Sc4PdAg2Si (R-3m) was studied in ML-DFT-r2SCAN, where its density of states at the Fermi level with spin-orbit coupling equals 0.619 per eV per atom. a Rh(001) coating on CaMoO₄(112) was studied in ML-r²SCAN+rVV10 (remark: this method failed a lab check), where its adhesion energy Wad (capped at twice the metal's surface energy) equals 1.09 J m⁻².